ML estimates for real and hypothetical materials

According to ML-RPBE, the (010) facet of ZrAlGe (zirconium aluminum germanide) (Cmcm, No. 63) has an adsorption energy of O by RPBE of -0.44 eV. At the ML model of the study of adsorption in HSE06+D4 (starting from r2SCAN's structures) level, the (110) facet of SnFeZr3Ca10Sb3 (P-4m2, No. 115) shows an adsorption energy of O by HSE06+D4 of -2.83 eV. According to ML-r2SCAN meta-GGA, the (20-21) facet of Pd4TiC3 (palladium titanium carbide) (P63/mmc, No. 194) has an adsorption energy of S by r2SCAN of -2.12 eV. At the ML-RPBE level, the (110) facet of intermetallic VPd15Sn4 (P4/mmm, No. 123) shows an adsorption energy of OH by RPBE of -0.44 eV. At the ML-r2SCAN meta-GGA level, the (112) surface of ScWC2 (I41/amd) shows an adsorption energy of H by r2SCAN of -0.70 eV. According to an ML model of the study of adsorption in HSE06 (starting from r2SCAN's structures), the (131) facet of Ba4InTaO8 (barium indium tantalum oxide) (Cmmm, No. 65) has an adsorption energy of H by HSE06 of -0.38 eV. At the ML-RPBE level, the (010) facet of ScSnNd4ON (Pmn21, No. 31) shows an adsorption energy of N by RPBE of -1.41 eV. At the ML-RPBE level, the (100) surface of BaPd8Bi24 (Pm-3) shows an adsorption energy of H by RPBE of 0.38 eV. At the ML-RPBE level, the (02-21) facet of Y3Ni7B2 (yttrium nickel boride) (R-3m, No. 166) shows an adsorption energy of O by RPBE of -2.10 eV. According to ML-r2SCAN meta-GGA, the (121) facet of CPd4 (I4/m, No. 87) has an adsorption energy of CO by r2SCAN of -1.98 eV. According to an ML model of the study of adsorption in HSE06 (starting from r2SCAN's structures), the (112) facet of ZrTiN (zirconium titanium nitride) (P4/nmm, No. 129) has an adsorption energy of O by HSE06 of -3.24 eV. According to ML-r2SCAN meta-GGA, the (10-1) surface of LiCu4O8 (P2/c) has an adsorption energy of OOH by r2SCAN of 4.39 eV. At the ML model of the study of adsorption in HSE06 (starting from r2SCAN's structures) level, the (001) facet of MnV7C8Br (Pmmn, No. 59) shows an adsorption energy of S by HSE06 of 0.47 eV. According to an ML model of the study of adsorption in HSE06+D4 (starting from r2SCAN's structures), the (01-12) facet of Zr2TiN (zirconium titanium nitride) (R-3m, No. 166) has an adsorption energy of N by HSE06+D4 of -3.40 eV. According to ML-r2SCAN meta-GGA, the (111) surface of Fe7Pt (Im-3m) has an adsorption energy of F by r2SCAN of -1.44 eV. At the ML-RPBE level, the (100) facet of AlVO4 (aluminum vanadium oxide) (I41/amd, No. 141) shows an adsorption energy of N by RPBE of 2.70 eV.